Estimated by a model fitted to DFT

ML-estimated r²SCAN+rVV10 run on film of MoB₂(01-12) on Ti₂GaC(0001) finished: work of separation per unit area = 4.25 J/m^2
ML-estimated r²SCAN+rVV10 run on film of LuS(100) on CoAl(100) finished: work of separation per unit area = 3.25 J/m^2